Estimates, from a fitted model

# ML-estimated energy gap [eV]; ML-estimated average atomic volume [Å³]; ML-estimated melting temperature T_m [K]; ML-estimated hardness [GPa]
Cu₀.₀₈Pd₀.₉₂Cl, 1.19, 20.0, 730, 1.60
MnPb₂S₄, 1.05, 23.6, 1100, 1.16
Mg₀.₈Mn₀.₂ZnTe₂, 2.48, 30.1, 1200, 1.45
Ca2Mg0.8Zn0.2P2, 2.01, 23.2, 1600, 4.62
ZnIn₂Se₃.₃₈Te₀.₆₂, 1.73, 27.8, 1300, 1.86
Ag₁.₂₅K₀.₇₅MoSe₄, 1.52, 26.9, 870, 1.23
EuCsSnS₄, 1.71, 29.2, 1200, 1.78
Eu0.7Gd2.3BS3O3, 1.81, 16.59, 1700, 5.5
KZnAsO4, 4.90, 15.78, 1200, 3.04
Mg₅Zn₂Cd₁₃S₂₀, 3.05, 23.7, 1500, 1.67
Sm₄Ge₂S₃O₇, 3.19, 15.78, 1800, 6.1
FeNiSe₂, 0.34, 16.92, 1100, 2.22
Sr₃ZnSn₂O₈, 4.05, 13.48, 1900, 7.8
Ag₂Se₀.₃Te₀.₇, 0.09, 22.3, 1100, 0.414
BeBiClO₂, 3.72, 16.44, 1100, 2.95
Sr₁.₆Ba₀.₄MnGe₂S₆O, 3.11, 23.6, 1200, 2.55